crystal & theory & remark & result \\
\hline
amorphous Ca55Hf23Se22 oxide & ML-r2SCAN+rVV10 & a learned potential made the glass & formation energy -2.94 eV/atom \\
CaSn₀.₇₅Hf₀.₂₅O₃/SrSnO₃ heterostructure on AgTa₀.₂₅Nb₀.₇₅O₃(001) & an ML model of a dielectric-dependent hybrid + SOC & this method failed a lab check & conduction band discontinuity ΔE_c (positive if higher in SrSnO₃) -1.19 eV \\